Estimated by a model fitted to DFT

ML-r2SCAN+rVV10 predicts that a tetragonal VNi3(112)/rhombohedral BaSnF6(01-12) junction (remark: this method failed a lab check: work of separation) has a work of separation of 0.79 J/m².

ML-r2SCAN+rVV10 predicts that Pnma HfSi(001) on Cmcm Zr3AlN(010) has a work of separation of 2.99 J/m².

ML-r2SCAN+rVV10 gives a CsCl-type VTc(110)/cubic ZrOS(110) junction (remark: this method failed a lab check: work of separation) a work of separation of 2.26 J/m².

ML-r2SCAN+rVV10 gives a monoclinic Ba2ZnO3(010)/tetragonal GeO2(110) junction a work of separation of 0.8 J/m².